LuRbSb2O7 in #46 by ML-r²SCAN -> bulk modulus B 141 GPa